## SrZr4Sc4N6 in R3m
ML-DFT-r2SCAN results
intrinsic resistivity at 300 K: 44.0 uOhm cm

## ScZn2In8Cu6Pt4 in Cm, monoclinic
ML-DFT-r2SCAN results
intrinsic resistivity at 300 K: 14.7 uOhm cm

## BiCd3As4 in I-42m
ML-DFT-r2SCAN results
intrinsic resistivity at 300 K: 80 uOhm cm

## YInGe in Cmcm, orthorhombic
ML-DFT-r2SCAN results
intrinsic resistivity at 300 K: 24.6 uOhm cm

## Ag2Ge in I4/mmm
ML-DFT-r2SCAN results
intrinsic resistivity at 300 K: 11.9 uOhm cm

## SrRh2 in Imma, orthorhombic
ML-DFT-r2SCAN results
intrinsic resistivity at 300 K: 52 uOhm cm

## YNiGe2 in Cmcm
ML-DFT-r2SCAN results
intrinsic resistivity at 300 K: 24.8 uOhm cm

## Ti16NbNi3Te15S5 in Cm, monoclinic
ML-DFT-PBEsol results
intrinsic resistivity at 300 K: 184 uOhm cm